Q: What does ML-r2SCAN give for hexagonal Ba<sub>7</sub>Sc<sub>6</sub>Al<sub>2</sub>O<sub>19</sub> [P6<sub>3</sub>/mmc, no. 194]?
A: The estimated VBM–CBM gap is 3.24 eV.

Task: estimate the ML-r2SCAN result for ThTaN3 [Cmcm].
Answer: estimated VBM–CBM gap 0.37 eV